Surrogate-model predictions

ML-HSE06 hybrid DFT run on cubic Sc2O3 [Ia-3], Mn on Sc's site next to Si on O's site finished: binding energy (positive if they attract) (Mn_Sc(0) + Si_O(+6) → Mn_Sc–Si_O(+6)) = 1.35 eV